Surrogate-model predictions

Q: What does estimated HSE06 give for Li substituting for Ga and one Te atom in place of a host O atom on neighbouring sites in β-Ga2O3 (space group C2/m)?
A: The charge-neutral pair binding energy is 3.12 eV.

Task: estimate the ML-estimated HSE06 result for Cl_int in charge state +1 in MoS2 (bulk 2H).
Answer: migration enthalpy 1.27 eV